## Ca₄N₃Ru₂Sb₃ (space group I4mm)
ML-DFT-HSE06 results
estimated band gap Eg: 0.00 eV

## Cl₂₀Co₂Cs₆ScV (space group P-42m)
ML-DFT-HSE06 results
estimated band gap Eg: 1.68 eV